Machine-learning estimates, not calculations

We ran surrogate r2SCAN+rVV10 on Fm-3m Rh(110) on Fd-3m ScNi2(110) and found that its work of separation is 5.32 J/m². We ran surrogate r2SCAN+rVV10 on Ni(111) on Ca-ended CaZrO3(010) (orthorhombic perovskite structure) (remark: this method failed a lab check: a work of adhesion's change between two substrates) and found that its work of separation is 1.42 J/m². We ran surrogate r2SCAN+rVV10 on the delafossite PtCoO₂(0001)/tetragonal Mo₅Si₃(100) interface and found that its work of separation is 6.1 J/m². We ran surrogate r2SCAN+rVV10 on P63/mmc Ru(10-10) on Pmn21 WTe2(001) and found that its work of separation is 1.82 J/m². When the cubic SrPd₂(111)/cubic Li₃Sb(111) interface is calculated with surrogate r2SCAN+rVV10 (remark: this method failed a lab check: work of separation), the work of separation is 1.36 J/m². We ran surrogate r2SCAN+rVV10 on the hexagonal FeSn(10-10)/α-Mg₃Sb₂(0001) interface (remark: this method failed a lab check: work of separation) and found that its work of separation is 1.01 J/m². When P63/mmc Ti3Al(10-10) on R-3m PdCoO2(01-15) is calculated with surrogate r2SCAN+rVV10, the work of separation is 5.23 J/m². When the hexagonal WN(10-12)/rock-salt HoS(100) interface is calculated with surrogate r2SCAN+rVV10, the work of separation is 2.56 J/m². When Fm-3m ZrB12(111) on F-43m YNiSb(100) is calculated with surrogate r2SCAN+rVV10 (remark: this method failed a lab check: work of separation), the work of separation is 3.09 J/m². When the cubic SrHg(100)/orthorhombic TiGe₂(111) interface is calculated with surrogate r2SCAN+rVV10, the work of separation is 1.93 J/m². We ran surrogate r2SCAN+rVV10 on Pm-3m PdCu3(100) on P-4m2 AlInP2(001) [zincblende (100)] (remark: this method failed a lab check: work of separation) and found that its work of separation is 2.01 J/m². When the monoclinic Ta₂Se₃(10-1)/cubic CdF₂(111) interface is calculated with surrogate r2SCAN+rVV10 (remark: this method failed a lab check: work of separation), the work of separation is 0.73 J/m².